Estimated by a model fitted to DFT

hexagonal C(0001) on a MgAl2Se4(0001) substrate by ML-estimated r²SCAN+rVV10 (remark: this method failed a lab check: work of separation) => W_sep 0.26 J/m²
AgAlTe2(110) on a trigonal GeO2(10-11) substrate by ML-estimated r²SCAN+rVV10 => W_sep 1.17 J/m²
PtTe(0001) on a TiIr3(110) substrate by ML-estimated r²SCAN+rVV10 => W_sep 2.39 J/m²
P-31m Ta2N(10-10) on P-31c Ti6O(10-10) by ML-estimated r²SCAN+rVV10 => W_sep 5.99 J/m²
ThP(100) on a LaS(100) substrate by ML-estimated r²SCAN+rVV10 => W_sep 1.93 J/m²
IrSi(010) on an YGa2(10-11) substrate by ML-estimated r²SCAN+rVV10 => W_sep 2.83 J/m²
Nb3B4(001) on a CuAu(001) substrate by ML-estimated r²SCAN+rVV10 => W_sep 4.08 J/m²
La2Sn2O7(100) on a Bi2SiO5(100) substrate by ML-estimated r²SCAN+rVV10 => W_sep 1.91 J/m²
Mo(110) on a ThGe(100) substrate by ML-estimated r²SCAN+rVV10 => W_sep 3.22 J/m²
Fm-3m YH2(110) on Cmcm CaAg(010) by ML-estimated r²SCAN+rVV10 => W_sep 1.47 J/m²
TiB2(0001) on a Bi(0001) substrate by ML-estimated r²SCAN+rVV10 => W_sep 2 J/m²
R32 Ni3S2(10-11) on C2/m Sr2Ru3O10(10-1) by ML-estimated r²SCAN+rVV10 => W_sep 1.48 J/m²
AlB2(10-11) on a LiNbO2(0001) substrate by ML-estimated r²SCAN+rVV10 (remark: this method failed a lab check: work of separation) => W_sep 0.82 J/m²
MgB2(10-11) on a RbSmO2(0001) substrate by ML-estimated r²SCAN+rVV10 (remark: this method failed a lab check: work of separation) => W_sep 0.34 J/m²
Pd(100) on a ScAlO3(100) substrate by ML-estimated r²SCAN+rVV10 (remark: this method failed a lab check: work of separation) => W_sep 1.51 J/m²
LaPd3(110) on a CuAl2(211) substrate by ML-estimated r²SCAN+rVV10 => W_sep 3.54 J/m²
NbC(100) on a PrScO3(100) substrate by ML-estimated r²SCAN+rVV10 (remark: this method failed a lab check: work of separation) => W_sep 1.56 J/m²
ScSb(100) on a NdCd(110) substrate by ML-estimated r²SCAN+rVV10 => W_sep 1.39 J/m²
ErMg(100) on a Sr2ZnN2(001) substrate by ML-estimated r²SCAN+rVV10 (remark: this method failed a lab check: work of separation) => W_sep 2.28 J/m²
TaSb2(001) on a TiSi(210) substrate by ML-estimated r²SCAN+rVV10 => W_sep 2.74 J/m²
K2SiF6(110) on a PrScO3(100) substrate by ML-estimated r²SCAN+rVV10 => W_sep 0.75 J/m²
Fe2B(001) on a TbZn(110) substrate by ML-estimated r²SCAN+rVV10 => W_sep 3.5 J/m²
Sc(0001) on Ta-ended TaN(10−11) (tungsten carbide structure) by ML-estimated r²SCAN+rVV10 (remark: this method has passed no lab check, and failed one on pairs that react) => W_sep 3.71 J/m²
P63/mmc Ti2GaN(0001) on P21/m ZrSe3(001) by ML-estimated r²SCAN+rVV10 (remark: this method failed a lab check: work of separation) => W_sep 3.13 J/m²